CsAg2CuS2 (C2/m); ML-r²SCAN+rVV10; energy of formation -0.53 eV per atom
In0.1875Al0.375Ga0.4375As/In0.5625Ga0.4375As0.625P0.375 heterostructure, strained to GaAs (001); ML-HSE06 + SOC (remark: this method failed a lab check); electron barrier from the first layer into the second -0.41 eV
Se2SO4F6 (P1); ML-r²SCAN; mean electron mass 4.9 electron masses
Ba2ScGaTe5 (Cmc21); ML-r²SCAN+rVV10; hole mass 0.74 m_e
CaCd7Te8 (F-43m), (1 1 0) slab; an ML model of the study of adsorption in HSE06+D4 (starting from r²SCAN+rVV10's structures); adsorption energy of CO by HSE06+D4 -0.43 eV
KInAl4O8 (F-43m); ML-HSE06; predicted band gap 5.09 eV
Hf2Au/ZnO(0001) interface; ML-r²SCAN with HSE06 band edges (remark: this method failed a lab check); electron barrier -0.44 eV
Li4SnRuO6 (C2); ML-HSE06; predicted band gap 1.81 eV
Cu2Ta4O11 (R-3c); ML-r²SCAN+U (remark: without LO-TO splitting); top optical phonon 912 cm⁻¹
AlP (F-43m), point defect Ti_Al; ML-r²SCAN with HSE06 band edges (remark: further charges may be stable); transition level above valence band (+1/0) 1.17 eV
CaHfO3/BiInO3 heterostructure, strained to KTaO3 (001); an ML model of a dielectric-dependent hybrid + SOC (remark: this method failed a lab check); electron barrier from the first layer into the second -1.90 eV
In0.5Al0.5P/Al0.6875Ga0.3125As0.3125P0.6875 on GaAs(001); ML-HSE06 + SOC (remark: this method failed a lab check); electron barrier from the first layer into the second -0.17 eV
melt-quenched amorphous C0.37B0.27N0.21Mg0.15 (2.586 g/cm3); ML-r²SCAN+rVV10 (remark: a learned potential made the glass); Young's modulus 261 GPa
YRhGa (Cmcm); ML-r²SCAN; shear modulus 43.3 GPa
Mg3Ce5C5O3 (R3m); ML-r²SCAN; predicted band gap 0.00 eV
K3TlCl6 (C2/m); ML-r²SCAN+rVV10; hole mass 7.0 m_e
ordered Cd0.5Zn0.5SiAs2 (C2/m); ML-r²SCAN (remark: without LO-TO splitting); top optical phonon 416 cm⁻¹
BaSi2O5(100) [Pnma]/AlGaAs2(001) [P-4m2] [zincblende (100)]; ML-r²SCAN+rVV10 with HSE06 band edges; valence offset (film less substrate) -3.55 eV
MgGa2/GaAs(100) interface; ML-r²SCAN with HSE06 band edges (remark: this method failed a lab check); electron barrier 0.51 eV
amorphous Zr67Cu22Ba11 oxynitride with 15% N; ML-r²SCAN (remark: a learned potential made the glass); static dielectric constant 21.8
RbK4CuAs2 (C2), at 300 K; ML-r²SCAN+rVV10; isotopically pure lattice thermal conductivity 0.60 W/(m K)
Nb2Si3 (Fmmm); ML-PBEsol; bulk modulus 183 GPa
Pb15RhTe24 (P1); ML-r²SCAN; energy of formation -0.28 eV per atom
AlP(110) [F-43m] grown on SrZn2P2(0001) [P-3m1]; ML-r²SCAN+rVV10 (remark: this method failed a lab check); work of separation 1.08 J/m²
crystalline Ag3MoN4 electrode on amorphous Al2O3, with 2 interfacial O atoms per nm²; ML-r²SCAN (remark: a learned potential made the glass); unrelaxed work of separation 1.94 J/m²
TaVO4F2 (P1); ML-PBE0; energy of formation -2.86 eV per atom
bilayer SrI2O6; ML-r²SCAN+rVV10 (remark: this method failed a lab check); work of separation 0.645 J/m²
Ba12SrAu5 (Cmcm); ML-r²SCAN; plasma frequency 1.58 eV
AuCu3/4H-SiC(000-1) interface; ML-r²SCAN with HSE06 band edges (remark: this method failed a lab check); electron barrier 1.39 eV
BAlN2 (C2/c); ML-HSE06; static permittivity 8.8
AgCuZnSnTe4 (I-4), V on Cu's site; ML-r²SCAN+rVV10 with HSE06 band edges (remark: further charges may be stable); transition level above valence band (+1/0) 0.41 eV
Ca4BeZnO6 (P-3m1); ML-r²SCAN0; static permittivity 17.6